Surrogate-model predictions

Within estimated HSE06, an I–N defect pair (I_C–N_i) in 4H-SiC (remark: shallow levels aren't counted) is found to have a (2+/1+) charge transition level above the VBM of 2.27 eV. Ge on Sc's site next to N on O's site in cubic Sc2O3 in Ia-3 was studied in surrogate HSE06 (remark: shallow levels aren't counted), where its (3+/2+) charge transition level above the VBM equals 1.61 eV. Within surrogate HSE06, Ag on Cu's site next to Br on O's site in Cu2O in Pn-3m is found to have a pair binding energy (neutral defects, isolated defects minus complex) of 0.27 eV. Interstitial Ti diffusion in bixbyite Y2O3 (charge state +1) was studied in estimated r2SCAN, where its migration barrier equals 1.9 eV. Within ML-estimated HSE06, an Au–Pt defect pair (Au_Si–Pt_Si) in diamond cubic Si is found to have a pair binding energy (neutral defects, isolated defects minus complex) of 1.48 eV. A Sn–Te defect pair (Sn_Hf–Te_O) in m-HfO2 was studied in ML-HSE06, where its pair binding energy (Sn_Hf^0 + Te_O^2+ -> (Sn_Hf-Te_O)^2+, isolated defects minus complex) equals 0.57 eV. Within ML-estimated HSE06, a La–Ni defect pair (La_In–Ni_In) in cubic In2O3 is found to have a pair binding energy (neutral defects, isolated defects minus complex) of 0.28 eV. Within surrogate HSE06, a C–Sr defect pair (C_Al–Sr_Al) in theta-Al2O3 (remark: shallow levels aren't counted) is found to have a (2-/3-) charge transition level below the CBM of 0.11 eV. Within surrogate HSE06, a F–Re defect pair (F_N–Re_Ga) in wurtzite GaN (remark: shallow levels aren't counted) is found to have a (0/1-) charge transition level above the VBM of 3.08 eV. Within ML-estimated HSE06, Hf on Zn's site next to Te on O's site in wurtzite ZnO in P63mc is found to have a pair binding energy (EF at the VBM, isolated defects minus complex) of -0.72 eV. Within ML-HSE06, an O–O defect pair (O_Se–O_Se) in zinc-blende ZnSe in F-43m is found to have a pair binding energy (neutral defects, isolated defects minus complex) of 0.12 eV. A Na-for-B substitution next to a Zn-for-B substitution in h-boron nitride in P63/mmc was studied in surrogate HSE06 (remark: shallow levels aren't counted), where its (1+/0) charge transition level above the VBM equals 0.73 eV. Within ML-HSE06, La on In's site next to Si on In's site in zinc-blende InP in F-43m is found to have a pair binding energy (La_In^0 + Si_In^1+ -> (La_In-Si_In)^1+, isolated defects minus complex) of 0.15 eV. An Al–Mn defect pair (Al_Zn–Mn_i) in cubic ZnTe in F-43m was studied in ML-estimated HSE06 (remark: shallow levels aren't counted), where its (1+/0) charge transition level above the VBM equals 1.75 eV. A P–F defect pair (P_O–F_i) in monoclinic ordered Hf0.5Zr0.5O2 in Pc (an ordered alloy) was studied in ML-HSE06, where its pair binding energy (EF at midgap, isolated defects minus complex) equals 0.97 eV. A N–H defect pair (N_Sb–H_i) in zinc-blende GaSb was studied in estimated HSE06 (remark: shallow levels aren't counted), where its (1+/1-) charge transition level below the CBM equals 0.25 eV. Ba on Zr's site next to interstitial F in monoclinic ZrO2 in P21/c was studied in ML-predicted HSE06 (remark: shallow levels aren't counted), where its (1-/3-) charge transition level above the VBM equals 2.28 eV. Within estimated HSE06, interstitial Au diffusion in rhombohedral AlLaO3 (charge state +3) is found to have a migration barrier of 2.26 eV. Within ML-predicted HSE06, a C–Lu defect pair (C_S–Lu_Mo) in 2H-MoS2 in P63/mmc is found to have a pair binding energy (EF at the VBM, isolated defects minus complex) of 0.62 eV. Y on Al's site next to interstitial Cl in wurtzite AlN in P63mc was studied in ML-estimated HSE06, where its pair binding energy (neutral defects, isolated defects minus complex) equals 0.53 eV. A Be–C defect pair (Be_Si–C_N) in orthorhombic Si2N2O in Cmc21 was studied in ML-predicted HSE06, where its pair binding energy (neutral defects, isolated defects minus complex) equals 1.32 eV. Within ML-HSE06, a Ga–I defect pair (Ga_Si–I_O) in low quartz (SiO2) is found to have a pair binding energy (neutral defects, isolated defects minus complex) of 6.6 eV. Within ML-estimated r2SCAN, interstitial Ar diffusion in rock-salt MgO (charge state -2) is found to have a migration barrier of 1.36 eV. An Al–Ti defect pair (Al_In–Ti_Zn) in monoclinic ZnGaInO4 in P2/m (an ordered alloy) was studied in ML-predicted HSE06, where its pair binding energy (Al_In^0 + Ti_Zn^2+ -> (Al_In-Ti_Zn)^2+, isolated defects minus complex) equals 0.07 eV. C on Ga's site next to Ge on Ga's site in beta-Ga2O3 in C2/m was studied in ML-HSE06 (remark: shallow levels aren't counted), where its (3+/2+) charge transition level below the CBM equals 4.09 eV. I on N's site next to Sn on Si's site in beta-Si3N4 in P63/m was studied in ML-HSE06, where its pair binding energy (I_N^0 + Sn_Si^2- -> (I_N-Sn_Si)^2-, isolated defects minus complex) equals 1.17 eV. A Li–Be defect pair (Li_Ge–Be_i) in alpha-quartz GeO2 in P3121 was studied in ML-HSE06 (remark: shallow levels aren't counted), where its (1+/0) charge transition level below the CBM equals 3.35 eV. Within ML-predicted HSE06, a Te–Li defect pair (Te_C–Li_i) in cubic diamond (C) is found to have a pair binding energy (Te_C^0 + Li_i^0 -> (Te_C-Li_i)^0, isolated defects minus complex) of 2.65 eV. Within surrogate r2SCAN, migration of the Br_Ta–Va_Ta pair in bcc Ta is found to have a migration barrier of 1.17 eV. Within ML-predicted HSE06, a Ge–Te defect pair (Ge_Ga–Te_P) in zinc-blende GaP (remark: shallow levels aren't counted) is found to have a (2+/0) charge transition level above the VBM of 2.04 eV. Within estimated HSE06, a P–Se defect pair (P_Ti–Se_O) in anatase (TiO2) is found to have a pair binding energy (P_Ti^1+ + Se_O^6+ -> (P_Ti-Se_O)^7+, isolated defects minus complex) of 0.44 eV. Within ML-predicted HSE06, Mg on Hf's site next to interstitial Fe in HfSiO4 in I41/amd is found to have a pair binding energy (Mg_Hf^2- + Fe_i^1+ -> (Mg_Hf-Fe_i)^1-, isolated defects minus complex) of 1.52 eV.